These calculated values have been blurred a little, so none is exact

Formula; Symmetry; Case; Functional; Remark; Binding energy (attraction positive) for Ga_Ge(-1) + Ga_Ge(-1) + 2 h⁺ → Ga_Ge–Ga_Ge(0) [eV]
diamond-cubic Ge; Fd-3m; Ga on Ge's site next to Ga on Ge's site; approximate HSE06; Ga_Ge–Ga_Ge(0) may not be converged; -0.45